A machine-learned model estimated all of the following values to approximate the stated functional; they are not calculations or measurements. Some random noise has been added.

Result for the nearest-neighbour pair of a vacancy on the O sublattice and the Mg_La substitutional defect in hexagonal La2O3, ML-HSE06 level, pair dissociation energy (energy needed to split the neutral pair into isolated neutral defects): about 3.6 eV.
Our ML-HSE06 estimate of the neutral-pair binding energy (positive when the pair is more stable than its separate neutral parts) for Mn at an interstitial site in the first coordination shell of the Cr interstitial in 4H-SiC is 1.8 eV.
For Sb on the Zn sublattice directly beside Ta at an interstitial site in ZnS, the association energy (energy released on pairing, with all species neutral) expected from ML-HSE06 is 2.58 eV.
With ML-HSE06, the neutral-pair binding energy (positive when the pair is more stable than its separate neutral parts) for a single Ta interstitial with F at a site normally held by O as its nearest neighbour in SrTiO3 (I4/mcm) is about 0.1 eV.
Here the association energy (energy released on pairing, with all species neutral) for a pair of adjacent defects in diamond comprising an extra Cu atom between lattice sites and H on a host lattice site is given by ML-HSE06 as 10.2 eV.
Going by ML-HSE06, the pair binding energy (energy of the isolated neutral defects minus that of the neutral pair) for a pair of adjacent defects in GaAs (F-43m) comprising interstitial Ta and the H_i defect should be about 2.0 eV.
Based on ML-HSE06, the pair binding strength (energy by which the neutral pair lies below its separate neutral constituents) for a single Ge atom replacing Sc directly beside the O vacancy in bixbyite Sc2O3 is estimated at 0.52 eV.
